# A fitted model's guesses for known or invented materials (not calculations)

With ML-r2SCAN+rVV10, we obtain for rhombohedral AuSSb2 (space group R-3m, No. 166) a shear modulus of elasticity of 21.0 GPa.
With ML-r2SCAN meta-GGA, we obtain for cubic Ag3AsCoGa3S7 (space group Fd-3m, No. 227) a r2SCAN electronic dielectric constant of 11.7.
With ML-r2SCAN meta-GGA, we obtain for monoclinic Ca6La6Pt4RuTi (space group P2_1/c, No. 14) a formation energy per atom of -0.60 eV/atom.
Calculations on a (10-12)-oriented hexagonal Er5NSi3 surface (space group P6_3/mcm, No. 193) with ML-r2SCAN+rVV10 yield an E_vac − E_F of 3.09 eV.
With ML-r2SCAN+rVV10, we obtain for triclinic C28H24CoN6O8 (space group P-1, No. 2) a conduction-band effective mass of 8.0 m_0.
Calculations on an amorphous SiO2/HfO2 stack with an oxide layer whose cations are 75% yttrium and 25% zirconium with ML-r2SCAN meta-GGA (remark: a learned potential made the glass; this method failed a lab check; the HfO2 is largely crystalline) yield a threshold-voltage change (ΔV_TH) of -0.307 V.
Calculations on monolayer MoSi2N4 on RuAl(110) with ML-r2SCAN+rVV10 yield a work of separation without relaxation of 0.42 J m⁻².
Calculations on Ba3Nb on amorphous Al2O3 with 4.5 O/nm² between them with ML-r2SCAN meta-GGA (remark: a learned potential made the glass; this method failed a lab check) yield an effective metal work function of 3.02 eV.
Calculations on Cs2FeF5 (space group C2/m) with ML-HSE06 hybrid DFT yield an ε_∞ of 2.28.
With an ML model of a dielectric-dependent hybrid with spin–orbit coupling, we obtain for β-Ga2O3/β-AlIn0.25Ga0.75O3, coherently strained to (010)-oriented β-Al0.25Ga1.75O3 (remark: this method failed a lab check) a valence band step from β-AlIn0.25Ga0.75O3 to β-Ga2O3 of 0.07 eV.
With ML-r2SCAN meta-GGA, we obtain for an amorphous SiO2/HfO2 stack with an oxide layer whose cations are 75% aluminum and 25% tantalum (remark: a learned potential made the glass; this method failed a lab check; the HfO2 is largely crystalline) a threshold-voltage change (ΔV_TH) of 0.147 V.
With ML-r2SCAN+rVV10, we obtain for TiO2(100) [P4_2/mnm] covered by YP(100) [Fm-3m] (remark: this method failed a lab check) a work per unit area to separate the interface into two free surfaces of 0.73 J m⁻².
With ML-r2SCAN meta-GGA, we obtain for the (Ag_Cd + Cd_Ag) defect complex in triclinic Ag4CdHf2MgS8 (space group P1, No. 1) (charge: 0) an antisite pair formation energy (nearby sites) of 0.09 eV.
With ML-r2SCAN+rVV10 with HSE06 band edges, we obtain for the GaSb(111)A [F-43m]/SnO2(100) [P4_2/mnm] heterojunction a valence band step from SnO2 to GaSb of 3.48 eV.
Calculations on hexagonal Cs2Se2 (space group P-62m, No. 189) with ML-r2SCAN+rVV10 yield a hole effective mass of 2.49 m_0.
Calculations on orthorhombic FeNi2S3 (space group Pnma, No. 62) with ML-HSE06 hybrid DFT yield an estimated electronic band gap of 0.00 eV.
With ML-r2SCAN+rVV10, we obtain for H36Si34C15N15 glass (2.375 g/cc) (remark: a learned potential made the glass) a ΔE_f of -0.25 eV/atom.
With an ML model of a dielectric-dependent hybrid with spin–orbit coupling, we obtain for β-In0.25Ga1.75O3/β-Al0.75In0.5Ga0.75O3, coherently strained to (−201)-oriented β-Al1.25In0.25Ga0.5O3 (remark: this method failed a lab check) a conduction band step from β-In0.25Ga1.75O3 to β-Al0.75In0.5Ga0.75O3 of 0.23 eV.
With ML-r2SCAN+rVV10, we obtain for Sn18Ge48As5Te29 glass (at.%) (remark: a learned potential made the glass) a density (d) of 5.68 g/cc.
Calculations on rhombohedral NaS8Sc4Y (space group R3m, No. 160) with ML-r2SCAN meta-GGA (remark: without LO-TO splitting) yield a highest-frequency Γ mode without LO–TO splitting of 370 cm^-1.
Calculations on Fe68B16P16 glass (at.%) with ML-r2SCAN meta-GGA (remark: a learned potential made the glass; the modulus is about 15% above a fully relaxed glass's) yield a Young's modulus E of 167 GPa.
Calculations on the TiPt3/AlGaAs2(110) contact with ML-r2SCAN meta-GGA yield an interface energy of 0.58 J m⁻².
With an ML model of a dielectric-dependent hybrid with spin–orbit coupling, we obtain for β-Al0.75Ga1.25O3/β-Al0.5In0.25Ga1.25O3 on β-Al0.75In0.25GaO3(001) (remark: this method failed a lab check) a conduction band step from β-Al0.75Ga1.25O3 to β-Al0.5In0.25Ga1.25O3 of -0.44 eV.
With ML-r2SCAN+rVV10 with HSE06 band edges, we obtain for single-layer PdS2/RhTe2 (remark: this method failed a lab check) an electron Schottky barrier of 0.96 eV.
With ML-r2SCAN, quasi-harmonic to first order, we obtain for rhombohedral B4PTi3 (space group R-3m, No. 166) a r²SCAN orientation-averaged coefficient of linear thermal expansion at 300 K of 6.1 ppm/°C.
With ML-r2SCAN meta-GGA, we obtain for Cr in Cu at 600 K a GB segregation free energy of -0.31 eV.
Calculations on a (0 1 1)-oriented pseudobrookite Fe2O5Ti surface with ML-r2SCAN+rVV10 yield an IP of 6.17 eV.
With ML-r2SCAN+U, we obtain for rhombohedral CoO3Sm (space group R-3c, No. 167) a conduction-band effective mass of 0.95 m_0.
Calculations on Zn2SnSb2Po (space group P4/mmm) with ML-r2SCAN+rVV10 yield a shear modulus of elasticity of 19.7 GPa.
With ML-r2SCAN with HSE06 band edges, we obtain for the Si_Ga defect in rhombohedral As4CdGa4Se (space group R3m, No. 160) (growth conditions most conducive to defect formation) (remark: further charges may be stable) a formation energy with the Fermi level at midgap of 0.03 eV.
With ML-RPBE, we obtain for the (001) surface of MgFeGe (space group P4/nmm) an adsorption energy of atomic chlorine at the GGA-RPBE level of -1.50 eV.
With ML-r2SCAN, quasi-harmonic to first order, we obtain for tetragonal CeN (space group P4/mmm, No. 123) a r²SCAN orientation-averaged coefficient of linear thermal expansion at 300 K of 10.9 ppm/°C.